Machine-learning estimates, not calculations

- rutile GeO₂, complex of an In substitutional on Ge and a Ge monovacancy (In_{Ge}–V_{Ge}): ML-estimated HSE (remark: shallow levels aren't counted) transition level ε(4-/5-) measured down from the CBM 1.06 eV